{"compound": "Ga0.75In0.25As/Al0.125In0.875P grown on AlAs0.375Sb0.625(001)", "method": "ML-HSE06 + SOC", "remark": "this method failed a lab check", "hole barrier from In0.25Ga0.75As into In0.875Al0.125P [eV]": 0.53}
{"compound": "β-indium sulfide", "system": "mercury replacing sulfur, in the growth that favours it most", "method": "ML-r2SCAN with HSE06 band edges", "remark": "further charges may be stable", "formation energy for E_F in the middle of the band gap [eV]": -0.03}
{"compound": "BaMg4Ag5Bi2Pd6", "space_group": "P2/m", "method": "ML-r2SCAN", "heat of formation [eV/atom]": -0.42}
{"compound": "P6/mmm NbB2(10-11) on P21/m ZrS3(001)", "method": "ML-r2SCAN+rVV10 with HSE06 band edges", "remark": "this method failed a lab check", "barrier height Φ_Bn [eV]": 0.20}
{"compound": "PtSn4 in contact with ZnO(0001)", "method": "ML-r2SCAN", "energy per unit interface area [J/m²]": 0.92}
{"compound": "amorphous Si38Se41Te21", "method": "ML-r2SCAN+D3", "remark": "a learned potential made the glass", "energy of formation per atom [eV/atom]": -0.24}
{"compound": "BeCo14Rh12Au", "space_group": "I222", "system": "(010) surface", "method": "ML-r2SCAN", "work function Φ [eV]": 4.81}
{"compound": "barium metavanadate", "space_group": "Pnma", "system": "at 300 K", "method": "ML-r2SCAN", "lattice thermal conductivity without isotope scattering [W m-1 K-1]": 2.30}
{"compound": "K6Ba3Mg2Pt3O14", "space_group": "P-1", "method": "ML-r2SCAN", "remark": "without LO-TO splitting", "ω_max(Γ) [1/cm]": 649}
{"compound": "AlSb0.625As0.375/Al0.125In0.875P grown on GaSb(001)", "method": "ML-HSE06 + SOC", "remark": "this method failed a lab check", "hole barrier from AlAs0.375Sb0.625 into In0.875Al0.125P [eV]": 0.33}
{"compound": "Ho4P3", "space_group": "R-3m", "method": "ML-r2SCAN", "remark": "4f levels left out", "predicted E_gap [eV]": 0.00}
{"compound": "a-Sn–Si–Zr–In–O (11.3 at.% Sn, 8.9 at.% Si, 8.2 at.% Zr, 5.8 at.% In and 65.7 at.% O)", "method": "ML-r2SCAN+rVV10", "remark": "a learned potential made the glass", "ΔE_form [eV/atom]": -2.51}
{"compound": "CaCr3", "space_group": "Pm-3m", "method": "ML-PBEsol", "room-temperature resistivity [μΩ·cm]": 51}
{"compound": "NaRhGeO4", "space_group": "P-1", "method": "ML-r2SCAN", "average lattice thermal conductivity κ_L at 300 K without isotope scattering (Boltzmann transport equation, r2SCAN) [W m-1 K-1]": 8.8}
{"compound": "I-4 Cu2ZnSnSe4(100) on C2/m NbSb2(001)", "method": "ML-r2SCAN+rVV10", "remark": "this method failed a lab check", "W_sep [J/m²]": 1.89}
{"compound": "Cu(001) coating on delafossite-type CuAlO2(01−12)", "method": "ML-r2SCAN+rVV10 with HSE06 band edges", "barrier height Φ_Bn [eV]": 1.65}